Q: What does ML-r²SCAN+rVV10 give for Sr5BaTe6 [C2/m] (remark: without LO-TO splitting)?
A: The maximum zone-center phonon frequency (no LO-TO splitting) is 146 cm-1.

Q: What does ML-r2SCAN give for La2NbGeO7 [Cmmm] (remark: without LO-TO splitting)?
A: The maximum zone-center phonon frequency (no LO-TO splitting) is 768 cm-1.

Q: What does ML-r2SCAN give for HfLuBa2HO5 [P4/mmm] (remark: without LO-TO splitting)?
A: The maximum zone-center phonon frequency (no LO-TO splitting) is 1146 cm-1.

Task: estimate the ML-r2SCAN result for Hg3Zn3Ge2Te4S4 [C2/c] (remark: without LO-TO splitting).
Answer: maximum zone-center phonon frequency (no LO-TO splitting) 325 cm-1

Task: estimate the ML-r²SCAN+U result for Ti2ZrO5 [C2/c] (remark: without LO-TO splitting).
Answer: maximum zone-center phonon frequency (no LO-TO splitting) 730 cm-1

Task: estimate the ML-r2SCAN result for Sr2CdP2O8 [R-3m] (remark: without LO-TO splitting).
Answer: maximum zone-center phonon frequency (no LO-TO splitting) 1099 cm-1

Task: estimate the ML-r²SCANh result for AlZnSbTe [Pmc21] (remark: without LO-TO splitting).
Answer: maximum zone-center phonon frequency (no LO-TO splitting) 327 cm-1

Task: estimate the ML-r²SCAN+rVV10 result for Li14H16Ni2F6N6O8Bi2 [C2/m] (remark: without LO-TO splitting).
Answer: maximum zone-center phonon frequency (no LO-TO splitting) 3626 cm-1